Learned estimates of DFT results:

YFe3(ScO3)4 (R32) was studied in ML-r²SCAN+U and HSE06, where its total (electronic + ionic) dielectric constant equals 27.3.
Within ML-r²SCAN+U and HSE06, InSnAuO6 (P42nm) is found to have a total (electronic + ionic) dielectric constant of 12.4.
Dy3TaZn4S2O9 (C2/m) was studied in ML-r²SCAN, where its total (electronic + ionic) dielectric constant equals 17.3.
K3TlV4O8F8 (Cmce) was studied in ML-r²SCAN and HSE06, where its total (electronic + ionic) dielectric constant equals 10.2.
Within ML-r²SCAN and r²SCAN+rVV10, RbMg2Be14Ga3Te20 (C2) is found to have a total (electronic + ionic) dielectric constant of 9.9.
Within ML-r²SCAN and r²SCAN+rVV10, Li4Ba3P4 (Immm) is found to have a total (electronic + ionic) dielectric constant of 18.3.
Pb2TiRuO6 (R3m) was studied in ML-HSE, where its total (electronic + ionic) dielectric constant equals 93.
Ba7SrMn4Ge8S24O4 (R3) was studied in ML-r²SCAN+U and HSE06, where its total (electronic + ionic) dielectric constant equals 10.8.
TlTeF5 (Pnma) was studied in ML-r²SCAN+rVV10 and HSE06, where its total (electronic + ionic) dielectric constant equals 10.7.
CuGaHfSe3 (Cmcm) was studied in ML-r²SCAN and r²SCAN+rVV10, where its total (electronic + ionic) dielectric constant equals 59.3.
Within ML-r²SCAN, K2(OH)Cl (P21/m) is found to have a total (electronic + ionic) dielectric constant of 5.56.
Within ML-r²SCAN+U and PBEsol+U, TiP2O6 (P21/m) is found to have a total (electronic + ionic) dielectric constant of 7.4.
Within ML-r²SCAN, Sr2LaTaO6 (R-3) is found to have a total (electronic + ionic) dielectric constant of 35.4.
Ga3Mn9O16 (P-4m2) was studied in ML-r²SCAN+U and HSE06, where its total (electronic + ionic) dielectric constant equals 11.5.
Within ML-r²SCAN, AgMgAlF6 (P-31c) is found to have a total (electronic + ionic) dielectric constant of 5.45.
Within ML-r²SCAN+rVV10, CaYAuTe3 (Pnma) is found to have a total (electronic + ionic) dielectric constant of 18.9.
Within ML-r²SCAN and r²SCAN+rVV10, Al20Sb16As3P (C2/c) is found to have a total (electronic + ionic) dielectric constant of 11.4.
Within ML-r²SCAN+U+rVV10, with HSE06's ε∞, CdBa2O3 (Pmmn) is found to have a total (electronic + ionic) dielectric constant of 20.8.
Within ML-r²SCAN, YTa7S19 (Fm-3m) is found to have a total (electronic + ionic) dielectric constant of 36.0.
La2GaBO6 (P21/c) was studied in ML-HSE, where its total (electronic + ionic) dielectric constant equals 23.9.
GaAl2P3 (Cc) was studied in ML-r²SCANh, where its total (electronic + ionic) dielectric constant equals 9.8.
Na2Co3V2O8(OH)2 (C2/m) was studied in ML-r²SCAN+U and HSE06, where its total (electronic + ionic) dielectric constant equals 8.9.
Within ML-r²SCAN+U, with HSE06's ε∞, Sr2CoMoO6 (P21/c) is found to have a total (electronic + ionic) dielectric constant of 23.1.
Within ML-r²SCAN, NaNiO2 (C2/m) is found to have a total (electronic + ionic) dielectric constant of 10.1.
IrGe3P3 (P21) was studied in ML-r²SCAN, where its total (electronic + ionic) dielectric constant equals 19.0.
NiLa2O4 (Cmcm) was studied in ML-r²SCAN+U and HSE06, where its total (electronic + ionic) dielectric constant equals 35.0.
Within ML-r²SCAN and HSE06, Nd2ZnRuO6 (Imm2) is found to have a total (electronic + ionic) dielectric constant of 20.0.
Ba3Y4MnSb2O13 (P42/mbc) was studied in ML-r²SCAN+U and HSE06, where its total (electronic + ionic) dielectric constant equals 23.3.
Within ML-r²SCAN and r²SCAN+rVV10, Sr3Bi3AsS9 (Imma) is found to have a total (electronic + ionic) dielectric constant of 51.3.
Within ML-r²SCAN, Ba2Ge2Bi2MoN6O7 (Cm) is found to have a total (electronic + ionic) dielectric constant of 18.1.
Within ML-r²SCAN+rVV10, LiGaS2 (Pca21) is found to have a total (electronic + ionic) dielectric constant of 7.4.
Within ML-r²SCAN+U and HSE06, NiMnTeO6 (P-31c) is found to have a total (electronic + ionic) dielectric constant of 11.9.